Estimated by a model fitted to DFT

Compound; Symmetry; Case; Theory; Remark; Result
molybdenite (MoS2); P63/mmc; Ge on Mo's site next to interstitial Na; ML-predicted HSE06; shallow levels aren't counted; transition level above valence band (0/-1) 0.3 eV
ZrSiO4; -; Cl(O) diffusing via V(O), q = +1, zircon-type; ML-estimated r2SCAN; -; activation energy for migration 4.07 eV
4H-SiC; -; nearest-neighbour configuration of the O-on-C substitution and In occupying one C site; ML-estimated HSE06; shallow levels aren't counted; E(+1/-1) − E_VBM 2.42 eV
monoclinic ZrO2; P21/c; complex of In at a site normally held by Zr and the As_O substitutional defect at nearest-neighbour separation; ML-estimated HSE06; shallow levels aren't counted; transition level above valence band (+2/+1) 2.45 eV
m-HfO2; -; O substituting for Hf next to the Na interstitial; ML-estimated HSE06; -; complex binding energy with E_F at mid-gap 1.13 eV
monoclinic Ga2O3; -; As substituting for O and the Sn_Ga substitutional defect side by side; estimated HSE06; -; E_B (neutral) 2.14 eV
zincblende InP; -; beryllium at an interstitial site next to vanadium at an interstitial site; ML-hybrid DFT (HSE06); shallow levels aren't counted; transition level ε(3+/2+) measured from the VBM 0.51 eV
α-quartz SiO2; -; Br_O–V_O pair carrying total charge -1; estimated r2SCAN; -; migration barrier 4.86 eV
InGaZnO4; -; Re interstitial with charge +1, ordered crystalline; ML-r2SCAN; -; diffusion barrier 1.33 eV
silicon; -; Ag on Si's site next to interstitial Li; ML-HSE06; shallow levels aren't counted; -1/-2 level, VBM-referenced 1.12 eV
corundum (Al2O3); -; Li on Al's site next to Se on O's site; ML-HSE06; -; binding energy evaluated at the valence band's top 4.15 eV
wurtzite AlN; P63mc; complex of a nickel atom at an interstitial site and an extra, interstitial oxygen atom; estimated HSE06; shallow levels aren't counted; E(0/-1) − E_VBM 3.11 eV
wurtzite GaN; -; complex of substitutional Cl on the N site and one F atom in place of a host N atom at nearest-neighbour separation; surrogate HSE06; -; Fermi-level-dependent binding energy at mid-gap -1.41 eV
zinc-blende GaAs; -; nearest-neighbor pair of In substituting for Ga and substitutional As on the Ga sublattice; estimated HSE06; -; fixed-charge binding energy for As_Ga(0) + In_Ga(0) → As_Ga–In_Ga(0) 0.08 eV
GeO2; P3121; Fe in interstitial configuration carrying total charge 0, α-quartz; ML-HSE06; -; migration enthalpy 0.36 eV
rock-salt MgO; -; In substituting for Mg in the first coordination shell of Al occupying one Mg site; surrogate HSE06; -; binding energy associated with Al_Mg(+1) + In_Mg(0) → Al_Mg–In_Mg(+1) 0.06 eV
diamond-cubic Ge; Fd-3m; Cu at an interstitial site paired with a single Sb atom replacing Ge at nearest-neighbour distance; ML-predicted HSE06; shallow levels aren't counted; +2/0 level relative to the VBM 0.64 eV
zinc-blende SiGe; -; first-neighbour pair formed by Sc at a site normally held by Ge and the N_Ge substitutional defect, an ordered alloy; ML-HSE06; -; binding energy associated with N_Ge(-1) + Sc_Ge(-1) → N_Ge–Sc_Ge(-2) 0.37 eV
HfZrO4; Pc; In on Hf's site next to Sc on Hf's site, an ordered alloy; ML-estimated HSE06; -; association energy for In_Hf(-1) + Sc_Hf(-1) → In_Hf–Sc_Hf(-2) -0.13 eV
2H-WSe₂; P6₃/mmc; substitutional La impurity at the W site complexed with vanadium at an interstitial site; estimated HSE06; -; pairing energy for neutral defects (energy cost of separating the pair) 2.41 eV
cubic Y2O3; -; Mg on Y's site next to a vacancy of Y; ML-HSE06; -; fixed-charge binding energy (q = -1) 0.59 eV
TiSi2; Fddd; Pt on Si moving with a neighbouring V_Si, C54; ML-estimated r2SCAN; -; migration barrier 1.48 eV
ZnSe; F-43m; Br_Se bound to a nearest-neighbour Se vacancy in the -1 charge state, zinc-blende; ML-r2SCAN; -; migration energy 2.42 eV
bixbyite In2O3; -; complex of Fe on the In site and a Ti_In substitution; ML-HSE06; -; complex binding energy with E_F at the host's own trapped hole's level -0.18 eV